Task: estimate the ML-r2SCAN result for an isolated Se solute atom in elemental ruthenium (Ru) in #194.
Answer: solution energy referenced to the solute's elemental chemical potential 1.92 eV